At the ML-r2SCAN with hybrid band edges level, a-Sc0.6Si0.4O1.03N0.44/4H-SiC (remark: a learned potential made the glass; this method failed a lab check) shows a conduction band offset E_c(insulator) − E_c(semiconductor) of 1.10 eV.

At the ML-DFT (r2SCAN) level, an amorphous SiO2–HfO2 dielectric stack incorporating a layer of Dy–Sm–O with cation fractions of 75% Dy and 25% Sm (remark: a learned potential made the glass; this method failed a lab check; the HfO2 is largely crystalline) shows a ΔVt of -0.415 V.

At the ML-r2SCAN with HSE06's shift level, amorphous B0.75Zr0.25O0.813N0.542 (remark: a learned potential made the glass; this method failed a lab check) shows a predicted Tauc gap of 3.97 eV.

At the ML-DFT (r2SCAN) level, Sc2VO4(AsO4) (No. 119) shows a high-frequency dielectric constant ε_∞ of 4.24.

According to ML-r2SCAN with HSE06 band edges, a Hf dopant on a Ta site in lithium silver tantalum oxide LiAg3Ta4O12 (No. 6) (in the growth that favours it most) (remark: further charges may be stable) has a defect formation energy E^f for a mid-gap Fermi level of -0.23 eV.

At the ML-r2SCAN+rVV10 with HSE06 band edges level, O vacancy in C7H10Al3FGeO12As3 (P-1) (remark: further charges may be stable) shows a (+/0) level relative to the valence band maximum of 1.97 eV.

According to ML-RPBE, a (10-10)-oriented surface of platinum aluminum silicide Pt2AlSi2 (No. 194) has a ΔE_H (RPBE) of -0.39 eV.

At the ML-DFT (r2SCAN) level, the potassium lithium cadmium sulfide K2Li2Cd3S5 (No. 82) shows a high-frequency dielectric constant ε_∞ (r2SCAN) of 4.37.

According to ML-r2SCAN+rVV10 with HSE06 band edges, monolayer Bi2Te3 on As(0001) (remark: this method failed a lab check) has a Schottky barrier height for electrons of -0.57 eV.

According to ML-DFT (r2SCAN), Rb2Sc(BrO3)5 (No. 152) has an electron band mass of 3.5 m_e.

According to ML-r2SCAN+rVV10 with HSE06 band edges, the W(110)/1L-BiOCl contact (remark: this method failed a lab check) has a Schottky barrier height for electrons of -0.41 eV.

According to ML-HSE06+SOC, the GaAs/InAlP (75% In) heterojunction on InP(001) (remark: this method failed a lab check) has a conduction band offset E_c(second layer) − E_c(first layer) of 0.42 eV.